{"compound": "AgBS2", "space_group": "No. 122", "method": "ML-evGW0", "estimated band-gap energy [eV]": 3.33}
{"compound": "RbZr2As3", "space_group": "No. 5", "method": "ML-HSE06", "estimated band-gap energy [eV]": 0.13}
{"compound": "Pd4CuPt", "space_group": "P4/mmm", "method": "ML-HSE06", "estimated band-gap energy [eV]": 0.00}
{"compound": "BaY2CdTe5", "space_group": "No. 140", "method": "ML-HSE06", "estimated band-gap energy [eV]": 0.92}
{"compound": "Be7CdSiSn7As16", "space_group": "No. 119", "method": "ML-HSE06", "estimated band-gap energy [eV]": 1.04}
{"compound": "LaInUO6", "space_group": "P-31c", "method": "ML-HSE06", "estimated band-gap energy [eV]": 3.84}
{"compound": "Cs5Y2Ag4I15", "space_group": "No. 225", "method": "ML-HSE06", "estimated band-gap energy [eV]": 3.29}
{"compound": "Rb2WS4", "space_group": "No. 62", "method": "ML-HSE06+D3", "estimated band-gap energy [eV]": 2.78}
{"compound": "RbBC2F8", "space_group": "P21/m", "method": "ML-HSE06", "estimated band-gap energy [eV]": 8.94}
{"compound": "CaNi7V32As32", "space_group": "R3", "method": "ML-HSE06", "estimated band-gap energy [eV]": 0.13}
{"compound": "SrPb5Se6", "space_group": "No. 12", "method": "ML-HSE06", "estimated band-gap energy [eV]": 1.24}
{"compound": "SrCr3Ti4O12", "space_group": "Im-3", "method": "ML-HSE06", "estimated band-gap energy [eV]": 1.78}
{"compound": "Ba3Mn5Fe2O16", "space_group": "No. 6", "method": "ML-HSE06", "estimated band-gap energy [eV]": 3.10}
{"compound": "Ca2Cu7Se3O13", "space_group": "No. 8", "method": "ML-HSE06", "estimated band-gap energy [eV]": 1.29}
{"compound": "NaSe", "space_group": "No. 14", "method": "ML-evGW0", "estimated band-gap energy [eV]": 2.54}
{"compound": "TlIn3O3(OH)5F", "space_group": "No. 31", "method": "ML-HSE06+D3", "estimated band-gap energy [eV]": 2.76}
{"compound": "SnSe", "space_group": "No. 63", "method": "ML-HSE06", "estimated band-gap energy [eV]": 0.40}
{"compound": "Cd2BeSe3", "space_group": "No. 36", "method": "ML-HSE06", "estimated band-gap energy [eV]": 2.33}
{"compound": "Cr2Pt2O7", "space_group": "No. 2", "method": "ML-HSEsol", "estimated band-gap energy [eV]": 2.48}
{"compound": "RbC4O2F2", "space_group": "P-1", "method": "ML-HSE06", "estimated band-gap energy [eV]": 4.41}
{"compound": "MgMn3H8O4", "space_group": "No. 129", "method": "ML-HSE06", "estimated band-gap energy [eV]": 3.20}
{"compound": "Pr2Ti2O7", "space_group": "No. 227", "method": "ML-HSE06", "remark": "4f levels left out", "estimated band-gap energy [eV]": 4.53}
{"compound": "K3CuO3", "space_group": "No. 2", "method": "ML-HSE06", "estimated band-gap energy [eV]": 2.83}
{"compound": "LaY2Mg", "space_group": "No. 12", "method": "ML-HSE06", "estimated band-gap energy [eV]": 0.00}